Predictions of a model fitted to DFT for possibly hypothetical materials (not first-principles results).

[ML-r2SCAN+rVV10] Ra3Zr4Pt2Au2O13 (F-43m): modulus of elasticity = 161 GPa
[ML-r2SCAN meta-GGA] Gd2CCl (R-3m): modulus of elasticity = 120 GPa
[ML-r2SCAN+rVV10] Hg2CaInO (P4/mmm): modulus of elasticity = 60 GPa
[ML-r2SCAN meta-GGA] Sc5AgS8 (I-4): modulus of elasticity = 73 GPa